At the ML-HSE06 level, C on As's site in MgSiAs2 (space group I-42d) (remark: further charges may be stable) shows a transition level above valence band (0/-1) of 0.08 eV.